Surrogate-model predictions

Within ML-estimated HSE06, Lu at a site normally held by Al directly beside a single O interstitial in alpha-Al2O3 is found to have a binding energy (Fermi level at the valence band's top) of 0.37 eV.

Within ML-estimated HSE06, the Mo_In-Sc_In complex in cubic In2O3 (remark: shallow levels aren't counted) is found to have a ε(+3/+2) above the valence band maximum of 1.64 eV.

The Te_N-F_i complex in wurtzite GaN was studied in ML-predicted HSE06 (remark: shallow levels aren't counted), where its thermodynamic +2/+1 level above the valence band equals 0.58 eV.

A Ga_Zn substitution paired with a Sc_Ga substitution in crystalline InGaZnO4, with Ga and Zn ordered in rows was studied in ML-estimated HSE06, where its binding energy (positive if they attract) (Ga_Zn(+1) + Sc_Ga(0) → Ga_Zn–Sc_Ga(+1)) equals 0.04 eV.

Al on Si's site next to a vacancy of Si in hafnon (HfSiO4) was studied in ML-HSE06, where its E_B (neutral) equals 0.74 eV.

The Ag-on-Zr substitution directly beside the Zn_Zr substitutional defect in HfZrO4 [Pc] (an ordered alloy) was studied in estimated HSE06, where its binding energy of the pair in charge state -3 equals 0.36 eV.

Within estimated HSE06, Ba on Si's site next to Sc on Si's site in 4H-SiC [P63mc] is found to have a charge-neutral pair binding energy of 0.8 eV.

In substituting for Ga directly beside interstitial Mn in β-Ga2O3 was studied in estimated HSE06, where its pair binding energy for a Fermi level at mid-gap equals -0.06 eV.